Machine-learning estimates, not calculations

At the ML-estimated r2SCAN+rVV10 level, Cu$_{6}$Sn$_{5}$(001) on a thorium(100) substrate shows a work of separation (WoS) of 2.61 J/m². At the ML-estimated r2SCAN+rVV10 level, TiW(110) [bcc (110)] on a ruthenium(10$\bar{1}$0) substrate shows a work of separation (WoS) of 5.92 J/m². According to ML-estimated r2SCAN+rVV10, P42/mnm IrO2(100) on Imma BaAg2(011) has a work of separation (WoS) of 2.34 J/m². According to ML-estimated r2SCAN+rVV10, TmIn$_{3}$(100) on a lithium iodide (100) substrate (remark: this method failed a lab check: work of separation) has a work of separation (WoS) of 0.49 J/m².